Predictions of a model fitted to DFT (not simulated directly).

| Compound | Space group | Method | Result |
|---|---|---|---|
| KTlCl$_4$ | I4$_1$/a | ML-DFT-HSE06 | predicted smallest direct band-gap energy E$_g$,dir 3.64 eV |
| Zr$_2$NbAl$_5$ | Pbam | ML-DFT-r2SCAN | bulk modulus 118 GPa |